Estimates for ideal, clean interfaces

Calculations on a cubic Pb(100)/hexagonal TiSe(10-10) junction with estimated r²SCAN+rVV10 yield a work of separation of 0.7 J/m².
Calculations on a hexagonal Ho(0001)/monoclinic NbTe2(20-1) junction with estimated r²SCAN+rVV10 yield a work of separation of 2.1 J/m².
With estimated r²SCAN+rVV10, we obtain for an orthorhombic SrSnO3(010)/cubic TbN(100) junction a work of separation of 2 J/m².
With estimated r²SCAN+rVV10, we obtain for a cubic Mo(100)/tetragonal Ba2PbO4(001) junction (remark: this method failed a lab check: work of separation) a work of separation of 2.6 J/m².
Calculations on a cubic Fe(111)/cubic Co2FeAl(111) junction with estimated r²SCAN+rVV10 yield a work of separation of 6 J/m².
Calculations on a cubic GaAs(111)B/trigonal Nd2O2S(0001) junction with estimated r²SCAN+rVV10 yield a work of separation of 1 J/m².
Calculations on a tetragonal Rb2HgO2(001)/cubic KMgH3(100) junction with estimated r²SCAN+rVV10 yield a work of separation of 0.3 J/m².
With estimated r²SCAN+rVV10, we obtain for a cubic CdSe(111)A/rhombohedral Bi2Te2S(0001) junction a work of separation of 0.3 J/m².
With estimated r²SCAN+rVV10, we obtain for ZrSi(210) with a Ni(111) overlayer (remark: this method has passed no lab check, and failed one on pairs that react) a work of separation of 3.9 J/m².
Calculations on a cubic PrCd(110)/tetragonal HfSiO4(101) junction with estimated r²SCAN+rVV10 (remark: this method failed a lab check: work of separation) yield a work of separation of 1.7 J/m².
With estimated r²SCAN+rVV10, we obtain for a cubic Co2MnAl(110)/monoclinic ZrTe3(001) junction a work of separation of 1.8 J/m².
With estimated r²SCAN+rVV10, we obtain for a monoclinic Pd5B2(100)/cubic CuAu3(111) junction a work of separation of 2.9 J/m².
With estimated r²SCAN+rVV10, we obtain for Y(0001) on Ta2C(0001) (anti-CdI2 structure) (remark: this method has passed no lab check, and failed one on pairs that react) a work of separation of 3.4 J/m².
Calculations on an orthorhombic BaAu2P4(001)/trigonal Cs2PtC2(10-10) junction with estimated r²SCAN+rVV10 yield a work of separation of 0.5 J/m².
With estimated r²SCAN+rVV10, we obtain for P4/nmm ZrS(001) on I4/mmm Sr4As2O(001) (remark: this method failed a lab check: work of separation) a work of separation of 0.5 J/m².
Calculations on a hexagonal WC(10-10)/cubic LaRu2(111) junction with estimated r²SCAN+rVV10 yield a work of separation of 3.6 J/m².
With estimated r²SCAN+rVV10, we obtain for an orthorhombic BaAu2P4(001)/cubic FeSi(110) junction a work of separation of 2.3 J/m².
Calculations on an orthorhombic Fe3Al2Si4(010)/trigonal ZrTe2(0001) junction with estimated r²SCAN+rVV10 yield a work of separation of 0.9 J/m².
With estimated r²SCAN+rVV10, we obtain for a cubic TiW(100) [bcc (100)]/orthorhombic V3B4(001) junction a work of separation of 4.6 J/m².
With estimated r²SCAN+rVV10, we obtain for a cubic Nb(100)/cubic BN(100) junction (remark: this method failed a lab check: work of separation) a work of separation of 3.7 J/m².
Calculations on Fd-3m MgCu2(111) on Fm-3m ErAs(100) with estimated r²SCAN+rVV10 yield a work of separation of 2 J/m².
Calculations on a cubic MgCu2(111)/orthorhombic Si2N2O(010) junction with estimated r²SCAN+rVV10 (remark: this method failed a lab check: work of separation) yield a work of separation of 2.8 J/m².
Calculations on a cubic LaMg3(110)/cubic SrPd2(110) junction with estimated r²SCAN+rVV10 yield a work of separation of 2.5 J/m².
With estimated r²SCAN+rVV10, we obtain for P-6m2 NbN(10-10) on P42/nmc HfO2(001) (remark: this method failed a lab check: work of separation) a work of separation of 0.8 J/m².
Calculations on a hexagonal WN(0001)/cubic Pd3Sn(111) junction with estimated r²SCAN+rVV10 yield a work of separation of 4.8 J/m².
Calculations on a cubic Au(111)/cubic NiAl(111) junction with estimated r²SCAN+rVV10 yield a work of separation of 3 J/m².
Calculations on an orthorhombic Ba2ZnAs2(010)/cubic Li3Sb(110) junction with estimated r²SCAN+rVV10 yield a work of separation of 0.6 J/m².
With estimated r²SCAN+rVV10, we obtain for Pm-3m LuMg(110) on I41/amd TiO2(101) (remark: this method failed a lab check: work of separation) a work of separation of 2.5 J/m².
Calculations on Fd-3m MgAl2O4(110) on P-43m Cu3TaSe4(110) with estimated r²SCAN+rVV10 yield a work of separation of 0.9 J/m².
Calculations on a hexagonal Tc(10-11)/hexagonal MoSe2(0001) junction with estimated r²SCAN+rVV10 (remark: this method failed a lab check: work of separation) yield a work of separation of 1.6 J/m².
With estimated r²SCAN+rVV10, we obtain for F-43m ZnS(110) on I41/amd ScVO4(101) a work of separation of 0.6 J/m².
Calculations on Fd-3m TiW(111) [bcc (111)] on P6/mmm YbSi2(10-11) with estimated r²SCAN+rVV10 yield a work of separation of 3.7 J/m².